Properties predicted by machine learning for materials that may not exist (not calculations)

Task: estimate the ML-r2SCAN with hybrid band edges result for an InP channel with an a-Al0.9Ho0.1O1.5 dielectric (remark: a learned potential made the glass; this method failed a lab check; 4f levels left out).
Answer: CBO (barrier for electrons) 2.84 eV

Task: estimate the ML-r2SCAN with hybrid band edges result for a GaN channel with an a-Nb0.6Zr0.4O2.3 dielectric (remark: a learned potential made the glass; this method failed a lab check).
Answer: CBO (barrier for electrons) 0.90 eV

Task: estimate the ML-r2SCAN with hybrid band edges result for a 4H-SiC channel with an a-Hf0.7Ti0.3O1.45N0.36 dielectric (remark: a learned potential made the glass; this method failed a lab check).
Answer: CBO (barrier for electrons) -0.20 eV

Task: estimate the ML-r2SCAN with hybrid band edges result for a GaN channel with an a-Hf0.8P0.2O2.1 dielectric (remark: a learned potential made the glass; this method failed a lab check).
Answer: CBO (barrier for electrons) 2.48 eV

Task: estimate the ML-r2SCAN with hybrid band edges result for a 4H-SiC channel with an a-P0.6Mg0.4O1.9 dielectric (remark: a learned potential made the glass; this method failed a lab check).
Answer: CBO (barrier for electrons) 3.59 eV

Task: estimate the ML-r2SCAN with hybrid band edges result for a 4H-SiC channel with an a-Ta0.9Y0.1O2.4 dielectric (remark: a learned potential made the glass; this method failed a lab check).
Answer: CBO (barrier for electrons) 0.34 eV

Q: What does ML-r2SCAN with hybrid band edges give for amorphous Ti0.7Dy0.3O1.85 on 4H-SiC (remark: a learned potential made the glass; this method failed a lab check; 4f levels left out)?
A: The CBO (barrier for electrons) is -0.35 eV.

Q: What does ML-r2SCAN with hybrid band edges give for amorphous Sn0.8B0.2O1.9 on GaN (remark: a learned potential made the glass; this method failed a lab check)?
A: The CBO (barrier for electrons) is -0.81 eV.

Q: What does ML-r2SCAN with hybrid band edges give for a MoSe2 monolayer channel with an a-Hf0.6La0.4O1.54N0.17 dielectric (remark: a learned potential made the glass; this method failed a lab check)?
A: The CBO (barrier for electrons) is 2.75 eV.

Q: What does ML-r2SCAN with hybrid band edges give for amorphous GaTaO4 on 4H-SiC (remark: a learned potential made the glass; this method failed a lab check)?
A: The CBO (barrier for electrons) is 0.43 eV.

Q: What does ML-r2SCAN with hybrid band edges give for a GaN channel with an a-Lu0.8Zr0.2O1.6 dielectric (remark: a learned potential made the glass; this method failed a lab check)?
A: The CBO (barrier for electrons) is 1.47 eV.

Task: estimate the ML-r2SCAN with hybrid band edges result for amorphous Tm0.7Al0.3O1.29N0.14 on GaN (remark: a learned potential made the glass; this method failed a lab check; 4f levels left out).
Answer: CBO (barrier for electrons) 1.59 eV

Q: What does ML-r2SCAN with hybrid band edges give for a WS2 monolayer channel with an a-Hf0.6Be0.4O1.6 dielectric (remark: a learned potential made the glass; this method failed a lab check)?
A: The CBO (barrier for electrons) is 2.30 eV.

Q: What does ML-r2SCAN with hybrid band edges give for amorphous Be2La2O5 on InGaAs2 (remark: a learned potential made the glass; this method failed a lab check)?
A: The CBO (barrier for electrons) is 3.08 eV.

Q: What does ML-r2SCAN with hybrid band edges give for a 4H-SiC channel with an a-Si0.8La0.2O1.38N0.35 dielectric (remark: a learned potential made the glass; this method failed a lab check)?
A: The CBO (barrier for electrons) is 2.25 eV.

Q: What does ML-r2SCAN with hybrid band edges give for a GaAs channel with an a-In0.8Ba0.2O1.4 dielectric (remark: a learned potential made the glass; this method failed a lab check)?
A: The CBO (barrier for electrons) is -0.86 eV.

Task: estimate the ML-r2SCAN with hybrid band edges result for a GaN channel with an a-Zr0.6Sc0.4O1.31N0.33 dielectric (remark: a learned potential made the glass; this method failed a lab check).
Answer: CBO (barrier for electrons) 0.98 eV

Task: estimate the ML-r2SCAN with hybrid band edges result for a MoS2 monolayer channel with an a-Ga0.8Ba0.2O1.4 dielectric (remark: a learned potential made the glass; this method failed a lab check).
Answer: CBO (barrier for electrons) 1.43 eV

Q: What does ML-r2SCAN with hybrid band edges give for a GaN channel with an a-ScTbO3 dielectric (remark: a learned potential made the glass; this method failed a lab check; 4f levels left out)?
A: The CBO (barrier for electrons) is 1.52 eV.

Task: estimate the ML-r2SCAN with hybrid band edges result for a GaN channel with an a-Ba0.5Zr0.5O1.29P0.14 dielectric (remark: a learned potential made the glass; this method failed a lab check).
Answer: CBO (barrier for electrons) 1.64 eV

Task: estimate the ML-r2SCAN with hybrid band edges result for an InGaP2 channel with an a-Ti0.8Hf0.2O2 dielectric (remark: a learned potential made the glass; this method failed a lab check).
Answer: CBO (barrier for electrons) 0.74 eV

Q: What does ML-r2SCAN with hybrid band edges give for a 4H-SiC channel with an a-Ga0.7Y0.3O1.29N0.14 dielectric (remark: a learned potential made the glass; this method failed a lab check)?
A: The CBO (barrier for electrons) is -0.58 eV.

Task: estimate the ML-r2SCAN with hybrid band edges result for a GaN channel with an a-P0.8B0.2O2.3 dielectric (remark: a learned potential made the glass; this method failed a lab check).
Answer: CBO (barrier for electrons) 4.89 eV

Q: What does ML-r2SCAN with hybrid band edges give for amorphous Hf0.8Mg0.2O1.8 on 4H-SiC (remark: a learned potential made the glass; this method failed a lab check)?
A: The CBO (barrier for electrons) is 0.90 eV.

Q: What does ML-r2SCAN with hybrid band edges give for a GaN channel with an a-Sc0.8Mg0.2O1.4 dielectric (remark: a learned potential made the glass; this method failed a lab check)?
A: The CBO (barrier for electrons) is 1.70 eV.

Task: estimate the ML-r2SCAN with hybrid band edges result for a GaSb channel with an a-Zr0.8Ga0.2O1.9 dielectric (remark: a learned potential made the glass; this method failed a lab check).
Answer: CBO (barrier for electrons) 1.73 eV

Task: estimate the ML-r2SCAN with hybrid band edges result for a GaN channel with an a-Hf0.7Nb0.3O1.56N0.39 dielectric (remark: a learned potential made the glass; this method failed a lab check).
Answer: CBO (barrier for electrons) 0.69 eV

Task: estimate the ML-r2SCAN with hybrid band edges, after melting in r2SCAN result for amorphous Si0.8Sc0.2O1.63N0.18 on GaAs (remark: this method failed a lab check).
Answer: CBO (barrier for electrons) 3.34 eV

Task: estimate the ML-r2SCAN with hybrid band edges result for a MoS2 monolayer channel with an a-Si0.7Ta0.3O2.15 dielectric (remark: a learned potential made the glass; this method failed a lab check).
Answer: CBO (barrier for electrons) 1.85 eV

Q: What does ML-r2SCAN with hybrid band edges give for an InGaAs2 channel with an a-Sc0.6Ga0.4O1.5 dielectric (remark: a learned potential made the glass; this method failed a lab check)?
A: The CBO (barrier for electrons) is 2.21 eV.

Task: estimate the ML-r2SCAN with hybrid band edges result for an InGaAs2 channel with an a-Ga0.6Ca0.4O1.11N0.12 dielectric (remark: a learned potential made the glass; this method failed a lab check).
Answer: CBO (barrier for electrons) 1.54 eV

Task: estimate the ML-r2SCAN with hybrid band edges result for amorphous In0.6La0.4O1.5 on GaN (remark: a learned potential made the glass; this method failed a lab check).
Answer: CBO (barrier for electrons) -0.53 eV